A machine-learned model estimated all of the following values to approximate the stated functional; they are not calculations or measurements. Some random noise has been added.

The dopant segregation energy that ML-predicted r2SCAN assigns to an interstitial Ag atom at the buried interface of HfRh-covered Si(001) (remark: an idealized interface) is about -2.39 eV.
Applied to substitutional In on the Si site at the buried interface of amorphous Sc0.6La0.4O1.5-covered Si(001) (remark: an idealized interface; a learned potential made the glass), ML-predicted r2SCAN gives the segregation energy as -0.51 eV.
The value we adopt for the ML-predicted r2SCAN segregation energy (dopant energy at the best interface site minus that inside the semiconductor) of a substitutional Te atom placed at the Nb3Rh-on-SiGe(110) interface (remark: an idealized interface) is -2.3 eV.
The ML-predicted r2SCAN functional places the segregation energy (minimum dopant energy over interface sites minus its energy within the semiconductor) for a single Ti interstitial located at the Si(111)/PtGa2 (fluorite type) boundary (remark: an idealized interface) at -1.51 eV.
For substitutional P on the Si site where amorphous In0.9P0.1O1.6 meets Si(001) (remark: an idealized interface; a learned potential made the glass), we find the ML-predicted r2SCAN best-site segregation energy to be about -0.87 eV.
For P on a host lattice site at the Si(001) face beneath a layer of Nb (remark: an idealized interface), the segregation energy at the ML-predicted r2SCAN level of theory is -0.63 eV.
